Estimates, from a fitted model

# ML-estimated c-axis lattice constant [angstroms]; ML-estimated T_m [kelvin]; ML-estimated ΔH_f [eV per atom]; ML-estimated shear modulus [gigapascals]
hexagonal Ta2.88Ti0.12AlC2 (P63/mmc, no. 194), 21.8 2600 -0.63 142
rhombohedral CoSn(GaO3)2 (R-3, no. 148), 13.2 1800 -1.93 74
tetragonal RbLiMnTe2 (I4/mmm, no. 139), 14.0 1100 -0.99 11.0
trigonal CsAsO3 (P31, no. 144), 10.0 890 -1.80 12.4
trigonal Co4Ir2O9 (P-3c1, no. 165), 11.5 1500 -1.15 62